According to ML-r²SCAN, Ta₆Zr₅Ir (Immm, #71) has a ρ_0λ product of 9.7 ×10⁻¹⁶ Ω m².

According to ML-r²SCAN, V₃Sc (Immm, #71) has a ρ_0λ product of 13.9 ×10⁻¹⁶ Ω m².

At the ML-r²SCAN level, Sm₅Ge₃C (P6₃/mcm, #193) shows a ρ_0λ product of 32.9 ×10⁻¹⁶ Ω m².

At the ML-r²SCAN level, VAl₂P (Cmcm, #63) shows a ρ_0λ product of 31.2 ×10⁻¹⁶ Ω m².

At the ML-r²SCAN level, InMg₃ (I4/m, #87) shows a ρ_0λ product of 10.7 ×10⁻¹⁶ Ω m².

According to ML-r2SCAN+rVV10, Mn₃RuSb₄ (P3̄m1, #164) has a ρ_0λ product of 20.6 ×10⁻¹⁶ Ω m².

According to ML-r²SCAN, Y2Rh3Ir (R-3m) has a ρ_0λ product of 18.0 ×10⁻¹⁶ Ω m².

At the ML-r²SCAN level, CrNiSi2 (P21) shows a ρ_0λ product of 45.8 ×10⁻¹⁶ Ω m².

At the ML-r²SCAN level, Y₂Al₂Ge₃ (C2/m, #12) shows a ρ_0λ product of 27.7 ×10⁻¹⁶ Ω m².

At the ML-r²SCAN level, La₂Cr₂Co₉Ni₆ (R3m, #160) shows a ρ_0λ product of 23.1 ×10⁻¹⁶ Ω m².

At the ML-r²SCAN level, CeSrZn (Pnma) shows a ρ_0λ product of 42.9 ×10⁻¹⁶ Ω m².

According to ML-r²SCAN, Ca₆Al₃Fe₃Co₂O₇ (P31m, #157) has a ρ_0λ product of 81 ×10⁻¹⁶ Ω m².

At the ML-r²SCAN level, La2Cu3Sn5 (Ibam) shows a ρ_0λ product of 28.0 ×10⁻¹⁶ Ω m².

According to ML-r²SCAN, SrAg₄B₂ (Cmmm, #65) has a ρ_0λ product of 14.4 ×10⁻¹⁶ Ω m².

According to ML-r²SCAN, Ba2Pt4AuCa3 (P-4m2) has a ρ_0λ product of 32.2 ×10⁻¹⁶ Ω m².

According to ML-r²SCAN, LaNiIn4 (Cmcm) has a ρ_0λ product of 20.1 ×10⁻¹⁶ Ω m².

According to ML-r²SCAN, Sc9Ag6PdPt2Au5 (P4/mmm) has a ρ_0λ product of 15.5 ×10⁻¹⁶ Ω m².

According to ML-r²SCAN, HfZr₂Co₆Ge₆ (Pmmn, #59) has a ρ_0λ product of 30.2 ×10⁻¹⁶ Ω m².

At the ML-r²SCAN level, AgSi3P4 (Fmm2) shows a ρ_0λ product of 32.0 ×10⁻¹⁶ Ω m².

According to ML-r²SCAN, TiCu₂Zn₄ (Cmmm, #65) has a ρ_0λ product of 12.3 ×10⁻¹⁶ Ω m².

At the ML-r²SCAN level, ScTaSbO₆ (P4₂nm, #102) shows a ρ_0λ product of 46.1 ×10⁻¹⁶ Ω m².

At the ML-r²SCAN level, Hf₃Pd₂Pt₂As₄ (Pm, #6) shows a ρ_0λ product of 123 ×10⁻¹⁶ Ω m².

At the ML-r²SCAN level, Ru₆CuGa₅ (Cmmm, #65) shows a ρ_0λ product of 8.1 ×10⁻¹⁶ Ω m².

At the ML-r2SCAN+rVV10 level, MnPtTe₄ (C2/m, #12) shows a ρ_0λ product of 27.7 ×10⁻¹⁶ Ω m².